Estimates, from a fitted model

For each compound: ML-estimated bulk modulus [GPa]; ML-estimated Young's modulus [GPa]; ML-estimated volume per atom [Å³]; ML-estimated enthalpy of formation from the elements [eV/atom]; ML-estimated Debye temperature [K]
Ge2Pd3S8 21, 34, 22.0, -0.41, 200
YSr 22, 28, 42.6, 0.00, 181
Cd2Sn intermetallic 46, 43, 25.5, -0.01, 176
Mn1.215Mg1.215Fe0.47Zn0.12Al1.98Si3O12 180, 220, 10.16, -3.0, 735
Ge0.95Si0.05P2 37, 69, 19.87, -0.12, 339
Nd3AlS6 74, 90, 22.8, -2.1, 298
CoCrFeSn intermetallic 160, 130, 13.45, 0.00, 298
VFeP (vanadium iron phosphide) 200, 320, 11.75, -0.76, 601
K3VAs2O8 40, 56, 15.49, -2.0, 336
K3Sb7 (potassium antimonide) 15, 21, 37.4, -0.30, 152
Ba0.99Mn0.01O (barium manganese oxide) (No. 186) 72, 90, 21.1, -2.8, 269
Zr3CN (No. 63) 180, 270, 14.94, -1.3, 461
Sr6NiSn3As2O18 150, 170, 12.72, -2.5, 448
Dy0.9Ti0.1 intermetallic 44, 56, 29.9, -0.06, 171
B2La 130, 240, 14.05, -0.55, 533
Ca2S3 53, 70, 22.8, -1.9, 357